# A fitted model's guesses for possibly hypothetical materials

crystal & symmetry & system & functional & result \\
\hline
BaLi$_{2}$CaCS$_{5}$ & C2/m, No. 12 & - & ML-r2SCAN & ε$_{s}$ 10.8 \\
Sr$_{2}$YTaO$_{6}$ (strontium yttrium tantalate) & Fm$\bar{3}$m, No. 225 & (211) slab, from the bulk band edges & ML-r2SCAN+U & ionization potential (IP) 5.50 eV \\